{"compound": "Sn(110) deposited on CeO2(110)", "method": "ML-r2SCAN+rVV10", "remark": "this method failed a lab check", "separation work [J/m²]": 1.23}
{"compound": "AuBr(001) deposited on NaH(100)", "method": "ML-r2SCAN+rVV10", "remark": "this method failed a lab check", "separation work [J/m²]": 0.18}
{"compound": "K2PdCl4(111) deposited on WS2(0001)", "method": "ML-r2SCAN+rVV10", "remark": "this method failed a lab check", "separation work [J/m²]": 0.23}
{"compound": "TiRe(100) deposited on Mo2B(001)", "method": "ML-r2SCAN+rVV10", "remark": "this method failed a lab check", "separation work [J/m²]": 6.54}
{"compound": "ThNi2(0001) deposited on cubic GaN(110)", "method": "ML-r2SCAN+rVV10", "remark": "this method failed a lab check", "separation work [J/m²]": 2.67}
{"compound": "Nb(110) deposited on KLuS2(0001)", "method": "ML-r2SCAN+rVV10", "remark": "this method failed a lab check", "separation work [J/m²]": 0.31}
{"compound": "Pm-3m MgAg(100) on P6/mmm ZrB2(11-20)", "method": "ML-r2SCAN+rVV10", "remark": "this method failed a lab check", "separation work [J/m²]": 2.75}
{"compound": "TiRu(100) deposited on BaHBr(001)", "method": "ML-r2SCAN+rVV10", "remark": "this method failed a lab check", "separation work [J/m²]": 0.88}
{"compound": "ScPt3(100) deposited on CaO(100)", "method": "ML-r2SCAN+rVV10", "remark": "this method failed a lab check", "separation work [J/m²]": 1.32}
{"compound": "InGaSb2(100) [zincblende (110)] deposited on LiRhO2(0001)", "method": "ML-r2SCAN+rVV10", "remark": "this method failed a lab check", "separation work [J/m²]": 0.47}
{"compound": "BiFeO3(11-20) deposited on cubic InN(110)", "method": "ML-r2SCAN+rVV10", "remark": "this method failed a lab check", "separation work [J/m²]": 2.03}
{"compound": "P63/mmc Mg(10-10) on Pm-3m CsBr(110)", "method": "ML-r2SCAN+rVV10", "remark": "this method failed a lab check", "separation work [J/m²]": 0.29}
{"compound": "P-3m1 Ba5Ta4O15(0001) on F-43m SiC(110)", "method": "ML-r2SCAN+rVV10", "remark": "this method failed a lab check", "separation work [J/m²]": 0.72}
{"compound": "ZrH2(101) deposited on NdTe(100)", "method": "ML-r2SCAN+rVV10", "remark": "this method failed a lab check", "separation work [J/m²]": 1.11}
{"compound": "InNbO4(010) deposited on BiOI(001)", "method": "ML-r2SCAN+rVV10", "remark": "this method failed a lab check", "separation work [J/m²]": 0.35}
{"compound": "trigonal SiO2(01-11) deposited on BaS3(100)", "method": "ML-r2SCAN+rVV10", "remark": "this method failed a lab check", "separation work [J/m²]": 1.26}
{"compound": "Fm-3m HoAs(100) on Pm-3m Ni3Ge(100), fit 3", "method": "ML-r2SCAN+rVV10", "remark": "this method failed a lab check", "separation work [J/m²]": 2.88}
{"compound": "NdMg2(100) deposited on ZrN(100)", "method": "ML-r2SCAN+rVV10", "remark": "this method failed a lab check", "separation work [J/m²]": 1.70}
{"compound": "Li(100) deposited on BaAgSb(10-10)", "method": "ML-r2SCAN+rVV10", "remark": "this method failed a lab check", "separation work [J/m²]": 0.93}
{"compound": "P63/mmc Ti2AlN(0001) on P42/mnm SnO2(101), fit 4", "method": "ML-r2SCAN+rVV10", "remark": "this method failed a lab check", "separation work [J/m²]": 5.80}
{"compound": "TiC(100) deposited on CuInSe2(101)", "method": "ML-r2SCAN+rVV10", "remark": "this method failed a lab check", "separation work [J/m²]": 0.75}
{"compound": "P63mc MoN(11-20) on Cmcm InVO4(011)", "method": "ML-r2SCAN+rVV10", "remark": "this method failed a lab check", "separation work [J/m²]": 1.81}
{"compound": "hexagonal YSi2(10-10) deposited on TiSi(210)", "method": "ML-r2SCAN+rVV10", "remark": "this method failed a lab check", "separation work [J/m²]": 2.11}
{"compound": "P21/c ZrO2(111) on Fm-3m LaTe(100)", "method": "ML-r2SCAN+rVV10", "remark": "this method failed a lab check", "separation work [J/m²]": 1.07}
{"compound": "RuAl(100) deposited on TiS2(0001)", "method": "ML-r2SCAN+rVV10", "remark": "this method failed a lab check", "separation work [J/m²]": 2.98}
{"compound": "LiCl(100) deposited on RbCaF3(110)", "method": "ML-r2SCAN+rVV10", "remark": "this method failed a lab check", "separation work [J/m²]": 0.54}
{"compound": "In(101) deposited on K2PdCl4(001)", "method": "ML-r2SCAN+rVV10", "remark": "this method failed a lab check", "separation work [J/m²]": 0.22}
{"compound": "Ag2BaSnS4(001) deposited on TaRu(111)", "method": "ML-r2SCAN+rVV10", "remark": "this method failed a lab check", "separation work [J/m²]": 2.79}
{"compound": "Co2MnSi(110) deposited on InS(101)", "method": "ML-r2SCAN+rVV10", "remark": "this method failed a lab check", "separation work [J/m²]": 1.78}
{"compound": "CaO(100) deposited on ScAl3N4(010) [wurtzite (11-20)]", "method": "ML-r2SCAN+rVV10", "remark": "this method failed a lab check", "separation work [J/m²]": 1.16}
{"compound": "Pt(110) deposited on cubic TaN(100)", "method": "ML-r2SCAN+rVV10", "remark": "this method failed a lab check", "separation work [J/m²]": 4.00}
{"compound": "TaN(10-10) (P-6m2) deposited on SiO2(100) (I-42d), fit 2", "method": "ML-r2SCAN+rVV10", "remark": "this method failed a lab check", "separation work [J/m²]": 1.79}